{"compound": "tetragonal Ni3P(110) contact on cubic AlAs(110)", "method": "ML-r2SCAN+rVV10 with HSE06 band edges", "remark": "this method failed a lab check", "Schottky barrier Φ_n [eV]": 0.96}
{"compound": "Mg2RhSr(0 1 0) surface", "space_group": "Cmcm", "method": "ML-RPBE", "DFT-RPBE adsorption energy E_ads of H [eV]": -0.39}